Calculated results with some random noise added

ferroelectric orthorhombic hafnia, pair made of nitrogen incorporated on the oxygen sublattice and tantalum incorporated on the hafnium sublattice by approximate hybrid DFT (HSE06) (remark: some electrons of N_O–Ta_Hf(-3) may be the host's own; some electrons of N_O–Ta_Hf(-4) may be the host's own) → transition level (4−/3−) above Ev 5.71 eV
alpha-Al2O3 [R-3c], La on Al's site next to Ti on Al's site by approximate hybrid DFT (HSE06) → binding energy for La_Al⁰ + Ti_Al⁺ → (La_Al-Ti_Al)⁺ (energy released on pairing) 0.63 eV
ordered Hf0.5Zr0.5O2 [Pc], tungsten incorporated on the hafnium sublattice, chemically ordered alloy by approximate hybrid DFT (HSE06) (remark: some electrons of W_Hf(-3) may be the host's own; some electrons of W_Hf(-4) may be the host's own) → transition level (4−/3−) above Ev 5.42 eV
gallium(III) nitride (GaN), pair made of tin incorporated on the gallium sublattice and tin incorporated on the gallium sublattice by approximate hybrid DFT (HSE06) → binding energy for EF at midgap (energy released on pairing) -0.39 eV